Estimated by a model fitted to DFT

P-421c Pd4Se(100) on P63/mmc Ti2AlN(0001) by ML-predicted r2SCAN+rVV10 -> work of separation per unit area 5.4 J/m^2
Ag(001) on LaAlO3(10−14) by ML-predicted r2SCAN+rVV10 (remark: this method failed a lab check: a work of adhesion's change between two substrates) -> interface separation energy 0.8 J/m^2
Nb5Te4(100)/Co2FeAl(111) interface by ML-predicted r2SCAN+rVV10 -> work of separation per unit area 2 J/m^2
P-3m1 CaZn2P2(10-11) on P4mm BaTiO3(100) by ML-predicted r2SCAN+rVV10 -> work of separation per unit area 1.3 J/m^2